# Properties predicted by machine learning (not calculations)

According to ML-DFT-r2SCAN, Bi₅Ti₁₀V (P2₁/m, No. 11) has a maximum sphere-projected spin moment of 1.5 μB.
According to ML-DFT-r2SCAN, Ca₁₀Ga₅Ni₂Pd₅Zn₆ (R3m, No. 160) has a maximum sphere-projected spin moment of 0.3 μB.
According to ML-DFT-r2SCAN, Al₄Nb₄Ni₆Ru (I4mm, No. 107) has a maximum sphere-projected spin moment of 0.5 μB.
At the ML-r²SCAN+U level, Ba3PaV2O9 (Cm) shows a maximum sphere-projected spin moment of 1.5 μB.
According to ML-DFT-r2SCAN, Ni₃RhV₄ (P4/mmm, No. 123) has a maximum sphere-projected spin moment of 0.7 μB.
At the ML-DFT-r2SCAN level, Al₂Ga₂IrPtTi₂ (P1, No. 1) shows a maximum sphere-projected spin moment of 0.5 μB.
According to ML-DFT-r2SCAN, CuMn₂Pd₆ (C2/m, No. 12) has a maximum sphere-projected spin moment of 4.2 μB.
According to ML-DFT-r2SCAN, Ni₄Pt₃Ru₂Y₄Zr₈ (R-3m, No. 166) has a maximum sphere-projected spin moment of 0.2 μB.
At the ML-r²SCAN+U level, LaIr3Sc4O12 (Im-3) shows a maximum sphere-projected spin moment of 0.7 μB.
At the ML-DFT-r2SCAN level, Cu₂GaZn (Cmcm, No. 63) shows a maximum sphere-projected spin moment of 0.4 μB.
At the ML-r²SCAN+U level, MnO₇PRa₂ (Cm, No. 8) shows a maximum sphere-projected spin moment of 1.7 μB.
At the ML-DFT-r2SCAN level, AuBa₂Ni (Amm2, No. 38) shows a maximum sphere-projected spin moment of 0.3 μB.
According to ML-DFT-r2SCAN, CoGaIO₆ (P-31c, No. 163) has a maximum sphere-projected spin moment of 2.6 μB.
According to ML-r²SCAN+U, Cd₅CuO₆ (C2/m, No. 12) has a maximum sphere-projected spin moment of 0.8 μB.
According to ML-DFT-r2SCAN, MoPtTi₃ (Cmcm, No. 63) has a maximum sphere-projected spin moment of 0.4 μB.
According to ML-DFT-r2SCAN, Ba₂O₆RuSr (Fm-3m, No. 225) has a maximum sphere-projected spin moment of 1.0 μB.